Estimates, from a fitted model

# ML-estimated indentation hardness [GPa]; ML-estimated melting point [kelvin]; ML-estimated highest phonon frequency [cm^-1]; ML-estimated elastic modulus [GPa]
TmNdPdTe3, 2.2 1597 171 67
Ni5 Si6 Y3, 7.5 1889 408 200
Mn₂.₁₅IrPd₄B₂ (#127), 6.2 1483 504 181
Zr1.8Cr2Sn1.2, 5.8 1718 260 149
Ru3C2, 13 1914 689 337
O13 Sn5 Yb2, 11 2087 775 203
PtSn0.85P0.12Bi0.0004Si0.0347, 5.4 1282 328 122
Ba2 Cu2 O13 P4 Pr2, 6.1 1488 1058 99
YTaRh2O7, 13 1947 778 221
Co1 Pd3 Sm1, 3.6 1376 230 134
Hg1 Nd1 Pt1, 3.4 1525 160 90
Ho1 O7 Ta1 Y2 (#63), 9 2478 877 218
LaNiB4, 19 2057 886 287
Sm₀.₉Lu₀.₁Tb₀.₉₀₆Ge₃, 3.7 1538 242 115
Ba1 Hf1 K4 O9 Pb4, 2.9 1247 651 55
Zn3Ge, 2.8 557 201 76
Mn1 O6 S1 Zn1, 6.1 1061 1098 104
In1 Mg3 (#221), 1.0 850 247 48.1
Fe1 Mo1 Nb1 Ni1 V1, 7.7 1541 311 222
Yb₀.₃Sc₀.₇O₂H (#11), 7.6 1662 1980 153
Ba1 Li1 Pr1 S3, 2.7 1669 335 72
Ru₀.₂₆₇Rh₀.₆₂₃Os₀.₀₈Ir₀.₀₃P₂, 13 1643 515 283
CoNiRuPt, 1.8 1612 239 255
Ce1 Fe2 Si2, 7.9 1730 408 177
Na5 Se3, 0.8 1222 200 37.8
Sr5Ga9 (R-3m), 3.2 1258 203 72
Ge2 Li1 N1 Pr2 (#62), 5.0 1618 494 128
Na3Si20, 7.1 1127 508 122
VHS2, 4.1 1129 1461 83
As1 W1, 6.8 1865 283 245
Ge1 Zr3, 8 2024 244 156
Al8 Cr17 Cu8 Ga17 Mg17 Ni33, 6.4 1216 367 160